Machine-learning estimates, not calculations

estimated HSE06 run on wurtzite AlN, Al atom occupying a N site paired with a Mo atom occupying an Al site finished: defect-pair binding energy for Al_N(+4) + Mo_Al(+2) → Al_N–Mo_Al(+6) = -1.84 eV
estimated HSE06 run on Si2N2O in Cmc21, Ag at a site normally held by Si in the first coordination shell of B occupying one Si site (remark: shallow levels aren't counted) finished: thermodynamic -3/-4 level above the valence band = 4.33 eV
estimated HSE06 run on Hf0.5Zr0.5O2 in hafnia's polar orthorhombic form, with Hf and Zr in alternate (001) planes, C on O's site next to Mn on Hf's site (remark: shallow levels aren't counted) finished: ε(-1/-4) above the valence band maximum = 3.85 eV
ML-estimated HSE06 run on bixbyite In2O3, 1NN complex of one S atom in place of a host O atom with one K atom in an interstitial position finished: binding energy (positive if they attract) (S_O(0) + K_i(+1) → S_O–K_i(+1)) = 0.05 eV
surrogate HSE06 run on beta-Ga2O3 in C2/m, F_i-O_i complex (remark: shallow levels aren't counted) finished: ε(+1/0) − E_V = 0.98 eV
ML-estimated HSE06 run on zinc-blende GaP in F-43m, complex of Cl on the P site and a Mg_Ga substitution finished: charge-neutral pair binding energy = 2.57 eV
estimated hybrid DFT (HSE06) run on 4H-carborundum, As-for-Si substitution paired with a vanadium-for-C substitution finished: binding energy of the complex (neutral defects, > 0 is attractive) = 1.87 eV
surrogate HSE06 run on zircon-type ZrSiO4, Fe on Zr's site next to Te on O's site finished: binding energy in the neutral charge state = 2.11 eV
estimated HSE06 run on monoclinic HfO2 in P21/c, interstitial F next to interstitial Li finished: complex binding energy, F_i(-1) + Li_i(-1) → F_i–Li_i(-2) = 0.16 eV
ML-estimated HSE06 run on bulk 2H-MoS2, nearest-neighbor pair of a tellurium atom occupying a sulfur site and strontium on the molybdenum site finished: binding energy (positive if they attract) (Sr_Mo(-1) + Te_S(0) → Sr_Mo–Te_S(-1)) = 0.29 eV
ML-HSE06 run on CuAu-type InGaAs2, nearest-neighbour configuration of F on the As sublattice and W on the Ga sublattice, an ordered alloy (remark: shallow levels aren't counted) finished: +3/+2 ionization level above the VBM = 0.01 eV
ML-estimated HSE06 run on rutile GeO2 in P42/mnm, As_O-Fe_i pair finished: complex binding energy for total charge 0 = 0.91 eV
ML-predicted HSE06 run on wurtzite ZnO, interstitial Zn with an interstitial Cu atom as its nearest neighbour finished: charge-neutral pair binding energy = -0.19 eV
surrogate HSE06 run on monoclinic ZrO2, In_Zr substitution paired with a Ti_Zr substitution finished: binding energy of the pair in charge state 0 = 0.22 eV
ML-estimated HSE06 run on ZB GaAs, first-neighbour pair formed by substitutional B on the Ga site and F at a site normally held by As finished: stabilization energy of the pair in B_Ga(0) + F_As(0) → B_Ga–F_As(0) = 0.47 eV
estimated HSE06 run on β-Si3N4, empty Si lattice site as a nearest neighbour of interstitial Li finished: equilibrium binding energy at the conduction band's bottom = 3.04 eV
surrogate r2SCAN run on C in Fd-3m, vacancy-mediated Te_C (V_C partner) in the +2 charge state, diamond-cubic finished: long-range migration barrier = 10.95 eV
ML-estimated r2SCAN run on Y3Al5O12 in Ia-3d, migration of interstitial Ca, garnet, charge +2 finished: hopping barrier for long-range diffusion = 1.12 eV
estimated HSE06 run on wurtzite GaN in P63mc, F on N's site next to Hf on Ga's site finished: binding energy (positive if they attract) (between neutral defects) = 0.52 eV
ML-predicted HSE06 run on BeO in P63mc, migration of interstitial C, wurtzite, charge 0 finished: migration barrier = 1.63 eV
ML-estimated HSE06 run on CaF2 in Fm-3m, substitutional Nb on the Ca sublattice diffusing with a Ca vacancy [+1], fluorite-type finished: rate-limiting migration barrier = 2.87 eV
surrogate HSE06 run on hexagonal BN, Fe_i-Ni_i pair (remark: shallow levels aren't counted) finished: 0/-1 level, VBM-referenced = 4.59 eV
ML-estimated HSE06 run on rhombohedral LaAlO3, complex of Sc substituting for La and a Ta_Al substitution finished: charge-conserving binding energy for Sc_La(0) + Ta_Al(0) → Sc_La–Ta_Al(0) = 0.31 eV
ML-estimated HSE06 run on bixbyite Y2O3, P in interstitial configuration [+5] finished: migration barrier = 2.71 eV